# Approximate values from a learned model for real and hypothetical materials

β-Al0.5In0.5GaO3/β-Al0.5Ga1.5O3 on β-Ga2O3(−201) by an ML model of a dielectric-dependent hybrid + spin-orbit coupling (remark: this method failed a lab check) => hole barrier from the first layer into the second 0.42 eV
sodium niobate/BiGa₀.₂₅Al₀.₇₅O₃ heterostructure on a (001) KNbO₃ substrate by an ML model of a dielectric-dependent hybrid + spin-orbit coupling (remark: this method failed a lab check) => hole barrier from the first layer into the second -0.53 eV